About these data: all values are estimated by a machine-learned model of the named method and are neither calculated nor measured. Some random noise has been added.

Property: capture energy (drop in energy on adding one neutral interstitial to the neutral cluster); system: diamond cubic Si (Fd-3m) containing the Ni_i defect attached to the vacancy-centred Sn4V cluster; ML-estimated HSE06 value: 1.50 eV.
Entry for a nearest-neighbor Ta_i–Ge_Si pair in 4H-carborundum (P63mc): ML-estimated HSE06 complex binding energy for neutral pair from neutral constituents (energy released on pairing) = 0.7 eV.
Within ML-estimated r2SCAN, the segregation energy (final minus initial energy as the dopant leaves the semiconductor interior for the best interface site) for Se on the Si sublattice at the interface that SiGe (100) forms with a-La0.9Ga0.1O1.5 (remark: an idealized interface; a learned potential made the glass) comes to about -0.30 eV.
The ML-estimated HSE06 cluster binding energy (isolated neutral vacancy and dopants minus the neutral cluster) for a monovacancy with one C and one In substituted in its first shell in silicon-I is about 2.54 eV.
The table lists the ML-estimated r2SCAN+rVV10 relaxed interfacial work of separation for thallium (0001) in contact with Zr-terminated zirconium tin carbide (0001) across an interface containing O at an areal density of 8.7 nm^-2 (remark: this method has passed no lab check, and failed one on pairs that react) as about 0.9 J/m^2.
The ML-estimated r2SCAN prediction for the segregation energy (final minus initial energy as the dopant leaves the semiconductor interior for the best interface site) of the ditantalum silicide/SiGe (100) heterointerface hosting interstitial Mo (remark: an idealized interface) is -2.6 eV.
With ML-estimated r2SCAN+rVV10, the impurity-modified work of separation for the hafnium (0001)/Hf-terminated hafnium diboride (0001) stack with 13.5 atoms/nm² of O between the layers (remark: this method has passed no lab check, and failed one on pairs that react) is 3.1 J/m^2.
The ML-estimated HSE06 result for the pair binding energy (neutral defects, isolated defects minus complex) of a Na-on-Ge substitution next to a Ga-on-Si substitution in zinc-blende Si0.5Ge0.5 (F-43m, ordered alloy structure) is 1.2 eV.
The predicted binding energy Eb (energy released on pairing) for neutral defects for a pair made of substitutional P on the O site and a S interstitial in cubic yttrium oxide, using ML-estimated HSE06, is about 2.80 eV.
In the ML-estimated HSE06 description of Cd on In's site next to Ru on In's site in zinc-blende InP (F-43m), the binding energy Eb (energy released on pairing) for neutral defects is 0.16 eV.
The ML-estimated HSE06 number for the stepwise interstitial binding energy of the Zn_i defect held at a monovacancy with two Sn substituted in its first shell in diamond cubic Si (Fd-3m) (remark: all defects neutral) is about 3.52 eV.
For reference, the ML-estimated HSE06 binding energy for neutral pair from neutral constituents (positive if bound) for the Nb_Ge–Ru_Ge center in diamond-cubic germanium is 2.2 eV.
For a molybdenum–fluorine defect pair (Moᵢ–Fᵢ) in Ge, the binding energy (positive if they attract) (between neutral defects) at the ML-estimated HSE06 level of theory is about 1.1 eV.
When the defect in Si made by adding an interstitial S atom to a single N4V defect is treated with ML-estimated HSE06, the interstitial trapping energy (energy before capture minus energy after, neutral charge states throughout) is 1.2 eV.
Here the defect-pair binding energy (all species neutral, positive for attraction) for a pair of adjacent defects in molybdenum disulfide monolayer comprising an added Zr atom on top of the layer and an empty Mo lattice site is given by ML-estimated HSE06 as about 7.2 eV.
For alpha-FeSi2 (tetragonal) on SiGe (100) with an interstitial Ag atom at the interface (remark: an idealized interface), we find the ML-estimated r2SCAN best-site segregation energy (interface minus semiconductor interior) to be -2.0 eV.
The entry for the Sc–Fe complex (Sc_i–Fe_i) in zincblende carborundum records the ML-estimated HSE06 binding energy of the complex (neutral defects, isolated defects minus complex) as 2.6 eV.
Density functional theory with ML-estimated HSE06 puts the complex binding energy (positive if bound) for neutral pair from neutral constituents for a C–H defect pair (C_Ga–H_Sb) in gallium(III) antimonide-I at about 1.2 eV.
